According to ML-r2SCAN, melt-quenched amorphous Fe59Co13Si28 (remark: a learned potential made the glass) has a volumetric mass density of 6.92 g/cm³.